ML estimates for materials that may not exist (not calculations):

formula & symmetry & system & theory & result \\
\hline
BaPAs3 & P21/c & - & ML-r²SCAN+rVV10 & estimated electronic band gap E_g with SOC included 1.06 eV \\
CHf3O2 & Fddd & - & ML-r2SCAN & cohesive energy of the solid 7.59 eV/atom \\
P4ReSc & Cmmm & - & ML-r2SCAN & elastic modulus c44 88.6 GPa \\
BaNb4O11 & P6322 & - & ML-r2SCAN & hole effective mass along c 3.7 m₀ \\
NaSe2Y & R-3m & absolute temperature 300 K & ML-r²SCAN+rVV10 & lattice thermal diffusivity (D_lat) 2.80 mm²/s \\
AgCoGeS4 & Imma & absolute temperature 300 K & ML-r2SCAN & lattice part of the thermal conductivity along c 5.1 W/(m K) \\
Ir2Ta5V5 & C2/m & - & ML-r2SCAN & ρλ product along the least favorable axis 16.1 ×10⁻¹⁶ Ω m² \\
Ni2SnSr2 & Immm & - & ML-r2SCAN & absorptive part ε_2 of the interband dielectric function averaged from 800 to 2500 nm 22.5 \\